Estimates, from a fitted model

For each compound: ML-estimated fundamental band gap [electron volts]; ML-estimated polycrystalline bulk modulus [gigapascals]; ML-estimated mean atomic volume [Å³]; ML-estimated enthalpy of formation [eV/at.]; ML-estimated melting point [K]
Bi$_{0.46}$Sb$_{1.54}$Se$_{2.6}$S$_{0.4}$ | 0.97, 34.7, 26.8, -0.26, 863
Na$_{0.85}$K$_{0.15}$LiAs$_{2}$S$_{4}$ | 2.14, 22.6, 22.1, -0.69, 692
Al$_{0.1}$Ga$_{0.9}$N (F-43m) | 3.47, 198, 11.42, -0.80, 2151
Dy$_{3}$BiS$_{7}$ (C222$_{1}$) | 1.50, 67, 22.3, -1.69, 1619
Cs$_{3}$Sc$_{3}$Te$_{2}$Se$_{10}$ | 1.50, 28.8, 30.5, -1.24, 1093
Cs2TeSe3 | 1.78, 12.2, 39.4, -0.84, 788
BaCu$_{1.96}$Ag$_{0.04}$SnTe$_{4}$ | 0.82, 33.4, 30.9, -0.64, 1036
ZnTe$_{0.34}$Mo$_{0.66}$O$_{4}$ | 3.53, 77, 13.24, -1.75, 1247
Ru$_{0.96}$Fe$_{0.04}$P$_{2}$ | 0.82, 184, 14.27, -0.59, 1650
Cs3Bi0.5Sb1.5Br9 | 2.42, 13.4, 38.2, -1.31, 942
MgZn$_{1.9}$Cd$_{0.1}$HgSe$_{4}$ | 1.91, 55, 24.8, -0.83, 1321
Bi4Pd(SO3)4 | 2.05, 49.1, 15.47, -1.26, 949
BaTi$_{0.4}$Zr$_{0.6}$O$_{3}$ (Pm-3m) | 3.39, 152, 13.89, -3.58, 2545
Mg3B0.6Cr1.4V2H18O20 | 2.95, 54, 8.80, -1.66, 831
ScTlO$_{2}$ | 2.55, 99, 14.96, -2.63, 1668
BaTa$_{4}$Fe$_{3}$O$_{14}$ | 2.09, 166, 12.21, -2.73, 1802
Sc2In2SbOs2S3 | 0.62, 73, 20.5, -0.87, 1548
CoSe$_{2}$Cl (P2$_{1}$/c) | 1.12, 34.7, 21.1, -0.50, 799
As$_{0.03}$Y$_{0.97}$TiO$_{3}$ | 1.31, 166, 11.60, -3.58, 2356
BiP$_{3}$(CaO$_{4}$)$_{3}$ | 4.13, 86, 12.86, -2.79, 1480
Rb$_{2}$Zn$_{2}$S$_{3}$O$_{12}$ | 6.37, 32.0, 14.54, -1.85, 943
MnV$_{3}$S$_{6}$ | 0.64, 69, 16.98, -1.11, 1432
La$_{8}$Fe$_{3}$Pd$_{5}$Se$_{3}$O$_{17}$ | 0.98, 114, 15.05, -2.48, 1739
Zn$_{0.87}$Sb$_{0.13}$O | 3.20, 130, 12.33, -1.72, 1714
In$_{2}$B(SbO$_{4}$)$_{3}$ | 3.29, 139, 11.95, -1.84, 1561
FIn | 1.72, 23.7, 20.0, -1.80, 653
LiMgBO$_{3}$ (lithium magnesium borate) | 7.11, 93, 9.04, -2.83, 1519
Rb$_{2}$Cd$_{0.04}$Hg$_{0.96}$F$_{4}$ | 4.44, 35.3, 20.1, -2.39, 852
KAg$_{2}$TeS$_{6}$ | 2.04, 23.1, 24.7, -0.31, 723
RbBi3S0.15Se4.85 | 0.52, 31.8, 30.7, -0.52, 1009
CuInS$_{1.13}$Se$_{0.87}$ | 1.21, 62, 22.4, -0.56, 1245
NaTiAsS5 | 1.54, 26.1, 22.2, -0.89, 852